Formula	Space group	System	Method	Remark	Result
BSeBr	P212121	-	ML-r2SCAN+rVV10	-	formation energy from the elements -0.29 eV per atom
Fm-3m SrO (100)/P-3m1 Er2O2Se (01-11) interface	-	-	ML-r2SCAN+rVV10 with HSE06 band edges	4f levels left out	valence band lineup (film measured from the substrate) -1.58 eV
KAgHfTe3 (10-1)	P21/m	-	ML-r2SCAN+rVV10	-	ionization energy 2.82 eV
a-Sn20.7Si6.7W4.5O68.2	-	-	ML-r2SCAN with HSE06's shift	a learned potential made the glass; this method failed a lab check	estimated optical gap E_opt from Tauc extrapolation 3.45 eV
BaSm2PtO5 (110)	P4/mbm	-	ML-r²SCAN	-	surface energy γ 1.44 J/m2
Cd (0001)/CaZrO3 (001) (orthorhombic perovskite type)	-	-	ML-r2SCAN+rVV10 with HSE06 band edges	-	Φ_Bn 1.79 eV
Mo	Im-3m	dilute Ba solute	ML-r²SCAN	-	solution energy referenced to the solute's elemental chemical potential 6.23 eV
amorphous Hf41Ni37Si22 oxide	-	-	ML-r2SCAN+rVV10	a learned potential made the glass	formation energy per atom (E_form) -3.01 eV per atom